Approximate values: calculated results with some random noise added.

Property: transition level above valence band (-1/-2); system: Li_Ga–F_i in wurtzite gallium mononitride (remark: Li_Ga–F_i can rearrange into a lower defect); approximate r2SCAN value: 1.4 eV.
The approximate r2SCAN data give the transition level above valence band (0/-1) for Mo_W–Vac_S in tungstenite (tungsten(IV) sulfide) (P63/mmc) as 0.50 eV.
Turning to Be_B–H_i in h-boron nitride (P63/mmc), the approximate HSE06 transition level above valence band (0/-2) amounts to 4.0 eV.
Q: What is the approximate HSE06 transition level above valence band (0/-1) for B_Si–In_Si in diamond cubic elemental silicon? A: about 0.21 eV.
Approximate PBE0 puts the transition level above valence band (0/-1) for Be_Al–Hf_Al in 2H-aluminium nitride at 5.8 eV.
For the transition level above valence band (-1/-2) for Ca_Al–Ca_Al in corundum (aluminum(III) oxide), the approximate HSE06 value is about 1.87 eV.
The approximate r2SCAN transition level above valence band (+1/0) for Y_Hf–Y_Hf in HfZrO4 (hafnium zirconate) (Pc, ordered alloy phase) (remark: the host may rearrange around Y_Hf–Y_Hf(+1)) is about -0.01 eV.
Note that the approximate HSE06 transition level above valence band (+1/0) for Hf_Al–Li_Al in 2H-aluminium nitride is 0.34 eV.
The approximate r2SCAN functional places the transition level above valence band (+1/0) for N_P–Si_In in zinc blende indium monophosphide (F-43m) (remark: at or just beyond a band edge in HSE06) at 1.1 eV.
[approximate PBE0] The transition level above valence band (-2/-4) for C_Al–Mg_Al in α-aluminum(III) oxide (remark: C_Al–Mg_Al(-4) has rearranged away from the named sites; the host may rearrange around C_Al–Mg_Al(-4); C_Al–Mg_Al(-4) may not be converged) is 6.7 eV.
